# Values estimated by a neural network for known or invented materials (not simulated directly)

Sr2DyCrO6 in P21 | ML-DFT-HSE06 | electronic part of the relative permittivity (εel) 4.77
cubic ordered Sn0.5Ge0.5 in Fm-3m, (111)-oriented surface | ML-r2SCAN+rVV10 | surface energy 0.83 J/m^2
orthorhombic SrIrO4 in Pbcn | ML-DFT-r2SCAN (remark: without LO-TO splitting) | highest phonon wavenumber at q = 0 (without LO–TO splitting) 772 cm-1
monoclinic Cu2ZnSiTe2Se2 in C2, scandium at the silicon position (ScSi) | an ML model of the study of a defect (r2SCAN, against HSE06's band edges) (remark: further charges may be stable) | mid-gap defect formation energy in the most favourable chemical-potential limit 1.16 eV
monoclinic K2Si2S5 in C2/c | ML-r2SCAN+rVV10 (remark: without LO-TO splitting) | highest phonon wavenumber at q = 0 (without LO–TO splitting) 637 cm-1
GaN(0001) contacted by RhPb | ML-r2SCAN with HSE06 band edges (remark: this method failed a lab check) | Schottky barrier to the conduction band 0.56 eV
Au(001)/Mo5Si3(101) (W5Si3 structure) interface | ML-r2SCAN+rVV10 (remark: this method failed a lab check) | ideal work of separation 3.05 J/m^2
amorphous Ga21S63Te16 | ML-r2SCAN+rVV10 (remark: a learned potential made the glass) | formation energy -0.29 eV/atom
Al0.9375Ga0.0625P0.75Sb0.25/AlAs0.5625P0.4375 heterojunction (substrate: GaP(001)) | ML-HSE06 with spin–orbit coupling (remark: this method failed a lab check) | barrier height for holes going from the first layer to the second layer 0.58 eV
crystalline HfV deposited on a-ZrO2, with 7 O/nm² at the interface | ML-DFT-r2SCAN (remark: a learned potential made the glass) | work of separation W_sep without relaxation 3.44 J/m^2
amorphous Hf-Al-Mg-O (cation ratio Hf:Al:Mg = 52:24:24) | ML-DFT-r2SCAN (remark: a learned potential made the glass) | DC dielectric constant 15.1
InGaP2(001) contacted by α-FeSi2 | ML-DFT-r2SCAN | areal energy density of the interface 1.68 J/m^2
monoclinic YVBr7 in P2_1/c, V/Y site exchange, charge: 0 | ML-r2SCAN+U | site-exchange energy for two neighboring atoms 1.00 eV
crystalline MoNb deposited on a-Al2O3 | ML-DFT-r2SCAN (remark: a learned potential made the glass; this method failed a lab check) | gate electrode EWF 4.11 eV
orthorhombic Li6AlAsH6 in Cmc2_1, (221)-oriented surface, from the bulk band edges | ML-DFT-r2SCAN | ionization potential (IP) 4.46 eV
monoclinic Y3Hf8C5N6 in C2/c | ML-DFT-r2SCAN | bulk modulus 228 GPa
2L-ZrF4 | ML-r2SCAN+rVV10 (remark: this method failed a lab check) | W_sep 0.452 J/m^2
rhombohedral MnAl7GeN7 in R32, (12-32)-oriented surface | ML-DFT-r2SCAN | surface energy 1.94 J/m^2
Bi5Sc3O12 in I212121 | ML-r2SCAN and HSE06 | electronic part of the relative permittivity (εel) 5.05
amorphous Si17Se67S16 | ML-r2SCAN+rVV10 (remark: a learned potential made the glass) | formation energy -0.19 eV/atom
tetragonal ZrAg6C2 in P4/mmm, (102)-oriented surface | ML-RPBE | work function φ 3.99 eV
monoclinic ordered RhSi0.75Ge0.25 in Pm | ML-DFT-r2SCAN | estimated VBM–CBM gap 0.00 eV
Al3Sc(111)/SnO(001) (litharge structure) interface | ML-r2SCAN+rVV10 (remark: this method failed a lab check) | ideal work of separation 0.76 J/m^2
orthorhombic germanium monoxide (GeO) in Pca2_1, indium at the germanium position (InGe) | ML-DFT-HSE06 (remark: further charges may be stable) | charge-state transition level (0/-) referenced to the VBM 0.88 eV